Properties predicted by machine learning for real and hypothetical materials (not first-principles results)

| Formula | Symmetry | Functional | Result |
|---|---|---|---|
| GaAsTe$_2$ | R$\bar{3}$m, rhombohedral | ML-r²SCAN+rVV10, quasi-harmonic to first order | average linear CTE at 300 K (r2SCAN) 23.8 10⁻⁶/K |
| AsSiTe$_3$ | R$\bar{3}$, rhombohedral | ML-r²SCAN+rVV10, quasi-harmonic to first order | average linear CTE at 300 K (r2SCAN) 13.5 10⁻⁶/K |
| Zr3Al4C6 | R-3m | ML-r²SCAN | average linear thermal expansivity at T = 300 K 6.1 10⁻⁶/K |
| Nb$_{13}$GaGe$_7$As$_{14}$ | P$\bar{4}$2m, tetragonal | ML-r²SCAN, quasi-harmonic to first order | average linear CTE at 300 K (r2SCAN) 8.5 10⁻⁶/K |